Pm-3m KZnF3(100) on Pmna PdP2O6(010) | ML-r2SCAN+rVV10 with HSE06 band edges | VBO (film − the substrate): 0.61 eV
P63mc CdS(11-20) grown on F-43m CdSe(110) | ML-r2SCAN+rVV10 with HSE06 band edges | VBO (film − the substrate): -0.50 eV
Fm-3m AgBr(111) on P21/c La2Si2O7(001) | ML-r2SCAN+rVV10 with HSE06 band edges | VBO (film − the substrate): 1.70 eV
Fm-3m PbSe(100) grown on R-3m Bi2Te3(0001), coincidence cell 2 | ML-r2SCAN+rVV10 with HSE06 band edges | VBO (film − the substrate): 0.83 eV